Properties predicted by machine learning for possibly hypothetical materials (not simulated directly):

Within ML-DFT (r2SCAN), Fe8Co3Ni (P-3m1, no. 164) is found to have a maximum ρλ over the transport axes of 11.6 ×10⁻¹⁶ Ω m².
Within ML-hybrid DFT (HSE06), Ti3Ag4Se8 (P21/m, no. 11) is found to have a RI of 3.38.
Within ML-r²SCAN+U, Ca4Cu2O7 (P21/c, no. 14) is found to have a minimal lattice thermal conductivity (k_min) of 1.52 W/m·K.
Within ML-r²SCAN with spin–orbit coupling, KTlHgBr6 (P312, no. 149) is found to have a SOC-corrected r2SCAN band gap of 1.71 eV.